# Values estimated by a neural network for real and hypothetical materials

At the ML-HSE06 level, the (0001) surface of BaCO3 (R-3c) (from the bulk band edges) shows an ionization potential of 5.7 eV. According to ML-r2SCAN, the Y2ScNbO7(0 1 1) surface (Imma, No. 74) (from the bulk band edges) has an ionization potential of 6.3 eV. According to ML-r²SCAN+rVV10, the C8H10K2P2Zn(1 0 0) surface (C2/c, No. 15) (from the bulk band edges) has an ionization potential of 4.3 eV. According to ML-HSE06, the Na2GeSe3(1 0 0) surface (P21/c, No. 14) (from the bulk band edges) has an ionization potential of 5.2 eV. According to ML-r²SCAN+U, the (02-21) surface of Ni7GeO16 (P-3m1) (from the bulk band edges) has an ionization potential of 7.5 eV. According to ML-HSE06, the (100) surface of KPaO2S (P4mm) (from the bulk band edges) has an ionization potential of 5.3 eV. At the ML-r²SCAN+rVV10 level, the SrY2F8(1 0 0) surface (C2/m, No. 12) (from the bulk band edges) shows an ionization potential of 9.2 eV. At the ML-HSE06 level, the GeBi2Te4(1 1 0) surface (Pbam, No. 55) (from the bulk band edges) shows an ionization potential of 4.7 eV. According to ML-HSE06, the (100) surface of CaZn4NiO6 (P21) (from the bulk band edges) has an ionization potential of 5.9 eV. At the ML-r2SCAN level, the MgNi2Sn2TeF14(1 2 -2) surface (P21/m, No. 11) (from the bulk band edges) shows an ionization potential of 6.9 eV. According to ML-r²SCAN+rVV10, the (101) surface of Rb4PbO4 (P21/c) (from the bulk band edges) has an ionization potential of 3.6 eV. At the ML-HSE06 level, the (11-20) surface of LiBa3FeO6 (R-3c) (from the bulk band edges) shows an ionization potential of 4.1 eV. According to ML-r²SCAN+rVV10, the (310) surface of Ba2AlInSe5 (Cmc21) (from the bulk band edges) has an ionization potential of 5.4 eV. At the ML-HSE06 level, the phase III potassium nitrate(11-20) surface (from the bulk band edges) shows an ionization potential of 7.5 eV. According to ML-HSE06, the (110) surface of BaLa2Te4 (I-42d) (from the bulk band edges) has an ionization potential of 4.9 eV. At the ML-r2SCAN level, the orthorhombic samarium aluminate(0 0 1) surface (from the bulk band edges) (remark: 4f levels left out) shows an ionization potential of 6.9 eV. According to ML-r2SCAN, the (100) surface of KBi2CuO4 (Cmc21) (from the bulk band edges) has an ionization potential of 4.0 eV. At the ML-r²SCAN+rVV10 level, the (010) surface of CaH12Pb3C18S7 (P21/c) (from the bulk band edges) shows an ionization potential of 4.9 eV. According to ML-HSE06, the NaLi2PS4(1 0 3) surface (I-42m, No. 121) (from the bulk band edges) has an ionization potential of 6.3 eV. According to ML-HSE06, the Chevrel-phase ThMo6S8(0001) surface (from the bulk band edges) has an ionization potential of 4.9 eV. According to ML-HSE06, the NaCu(SSe4)F(3 1 -4) surface (C2/c, No. 15) (from the bulk band edges) has an ionization potential of 6.0 eV. According to ML-r²SCAN+U, the SrNi2(AsO4)2(0 1 0) surface (P-1, No. 2) (from the bulk band edges) has an ionization potential of 7.0 eV. At the ML-r²SCAN+U level, the Rb4CoO4(0 0 1) surface (P-1, No. 2) (from the bulk band edges) shows an ionization potential of 2.5 eV. At the ML-HSE06 level, the (131) surface of Lu2Se3 (C2/m) (from the bulk band edges) shows an ionization potential of 5.7 eV.